| crystal | space group | theory | remark | r2SCAN gap with the coupling [eV] |
|---|---|---|---|---|
| Fr2Cs3Ge5Bi5S20 | P21/c | ML-r2SCAN with spin–orbit coupling | - | 1.82 |
| Cd1 Cl6 Li1 Sb1 | P312, no. 149 | ML-r2SCAN with spin–orbit coupling | - | 2.98 |
| C13H9ClN2O2 | P-1, no. 2 | ML-r2SCAN with spin–orbit coupling | - | 2.54 |
| H1 O5 Tl1 Zr2 | Cmcm, no. 63 | ML-r2SCAN with spin–orbit coupling | - | 2.65 |
| C4H4FN3O | P21/c, no. 14 | ML-r2SCAN with spin–orbit coupling | - | 3.35 |
| C14H28N2O12Zn | P-1 | ML-r2SCAN with spin–orbit coupling | - | 3.02 |
| C4H12Pt | Pnma | ML-r2SCAN with spin–orbit coupling | - | 3.67 |
| H29C21S4N5O5 | P-6m2, no. 187 | ML-r2SCAN with spin–orbit coupling | - | 2.32 |
| sodium titanium silver sulfide (NaTiAgS3) | Cmce, no. 64 | ML-r2SCAN with spin–orbit coupling | - | 0.61 |
| B3 H12 N1 | Cmcm, no. 63 | ML-r2SCAN with spin–orbit coupling | - | 6.16 |
| gadolinium tantalum oxide (Gd2TaO5) | Cm, no. 8 | ML-r2SCAN with spin–orbit coupling | - | 1.05 |
| Yb2Cd5Si2Sb4O22 | P-3c1 | ML-r2SCAN with spin–orbit coupling | - | 0.90 |
| P2 Pr1 S7 Tl1 | P21/c, no. 14 | ML-r2SCAN with spin–orbit coupling | 4f levels left out | 2.74 |
| As2 Cs1 O8 Sb1 | P-3, no. 147 | ML-r2SCAN with spin–orbit coupling | - | 3.31 |
| F5 P1 | I4/m, no. 87 | ML-r2SCAN with spin–orbit coupling | - | 7.91 |
| Bi2 Br1 F12 | P-1, no. 2 | ML-r2SCAN with spin–orbit coupling | - | 1.73 |
| B10 Cl2 H10 N2 Si1 | P-1, no. 2 | ML-r2SCAN with spin–orbit coupling | - | 3.98 |
| As2 Cl1 Cu1 | R3m, no. 160 | ML-r2SCAN with spin–orbit coupling | - | 0.43 |
| rubidium iron tin oxide (Rb2Fe2SnO6) | C2/m, no. 12 | ML-r2SCAN with spin–orbit coupling | - | 2.16 |
| Br1 Ca1 F2 Tl1 | P4mm, no. 99 | ML-r2SCAN with spin–orbit coupling | - | 3.90 |
| Na3ScBi2Se6 | C2/m | ML-r2SCAN with spin–orbit coupling | - | 1.41 |
| Be6 H12 O4 Se1 | P21, no. 4 | ML-r2SCAN with spin–orbit coupling | - | 5.21 |
| copper tantalum oxide (CuTaO3) | Pnma, no. 62 | ML-r2SCAN with spin–orbit coupling | - | 0.88 |
| Be1 Ge1 K2 Se4 | P2/m, no. 10 | ML-r2SCAN with spin–orbit coupling | - | 1.43 |